Estimated by a model fitted to DFT

monoclinic HfO2 [P21/c], N on O's site next to Sn on Hf's site
functional: surrogate hybrid DFT (HSE06)
binding energy (positive if they attract) (N_O(+2) + Sn_Hf(0) → N_O–Sn_Hf(+2)): 0.39 eV